Estimated by a model fitted to DFT

Crystal; Symmetry; System; Method; Remark; Result
monoclinic hafnia; #14; substitutional phosphorus impurity at the oxygen site neighboring the lithium interstitial (P_O–Li_i); ML-estimated HSE06; shallow levels aren't counted; (−2/0) CTL above the VBM 5.53 eV
theta-aluminum oxide; #12; substitutional beryllium impurity at the aluminum site neighboring a substitutional antimony impurity at the aluminum site (Be_Al–Sb_Al); estimated HSE06; -; Eb (Be_Al′ + Sb_Al× → (Be_Al–Sb_Al)′, energy cost of separating the pair) 0.32 eV